Approximate values: calculated results with some random noise added.

The approximate hybrid DFT (HSE06) value of the trap depth E_c − E_t (2-/-) for the C_N–C_N complex in h-boron nitride is 2.04 eV.
Result for the Ge_Zr–V_Zr complex in monoclinic zirconia (P21/c) (remark: the host may rearrange around Ge_Zr–v_Zr(-2)), approximate hybrid DFT (HSE06) level, metastable trap depth E_c − E_t (3-/2-): 2.89 eV.
For interstitial Cu at the AlN/GaN(0001) interface (2.85×10¹⁴ per cm²), the energy to transfer the dopant from the AlN interior to the interface at the approximate hybrid DFT (HSE06) level of theory is about -0.58 eV.
For the SiC (110) (F-43m)/CoCr2O4 (110) (Fd-3m) heterointerface, the VBO (film relative to the substrate) expected from approximate r2SCAN+rVV10 with HSE06 band edges is about 0.70 eV.
The entry for N migration by the vacancy mechanism in LaAlO3 (R-3c, rhombohedral, on O's site, paired with a vacancy of O, charge +1) records the approximate hybrid DFT (HSE06) highest solute-jump saddle-point energy E_sp as about 0.89 eV.
Here the complex binding energy (positive means attraction) for neutral defects for Au on Si's site next to a vacancy of Si in diamond cubic Si (Fd-3m) is given by approximate hybrid DFT (HSE06) as about 3.5 eV.
For the Cl_S–N_S complex in 2H-tungsten disulfide (P63/mmc), we find the approximate hybrid DFT (HSE06) complex binding energy (positive means attraction) for Cl_S[+] + N_S[-] → (Cl_S–N_S)[0] to be 0.6 eV.
[approximate DFT (r2SCAN)] The minimum segregation energy for the Bi impurity in Cu at T = 600 K is about -1.82 eV.
According to approximate hybrid DFT (HSE06), the complex binding energy (positive means attraction) for neutral defects for the N_O–V_O complex in cubic yttrium oxide equals about 2.5 eV.
Within approximate DFT (r2SCAN), the shift of the VBO and CBO (In0.5Ga0.5As − InP) for a substitutional Sc impurity (Ga or In site) at the In0.5Ga0.5As/InP(001) interface (1.43×10¹⁴ per cm²) comes to 0.00 eV.
For the energy of an interstitial in bulk Ge relative to the main interface site for interstitial bromine at the interface of germanium grown on (001)-oriented silicon (1.69×10¹⁴ per cm²), the approximate DFT (r2SCAN) value is about 1.5 eV.
Note on the Si2N2O (110) (Cmc21)/AlF3 (01-12) (R-3c) heterointerface: CBO (film relative to the substrate) with approximate r2SCAN+rVV10 with HSE06 band edges is about 3.90 eV.
Density functional theory with approximate DFT (r2SCAN) puts the unrelaxed work of separation for HfSiO4 covered by IrV (remark: a learned potential made the glass) at about 2.31 J m-2.
For the InOBr/ZrSeS vdW heterojunction, approximate r2SCAN+rVV10 with HSE06 band edges gives the CBO (top layer relative to the bottom layer) as -0.12 eV.
The table lists the approximate r2SCAN+rVV10 work per unit area to separate the interface into two free surfaces for a CuScO2 (10-10) (P63/mmc)/InGaN2 (010) (Pmc21) [wurtzite (10-10)] junction as 1.3 J m-2.
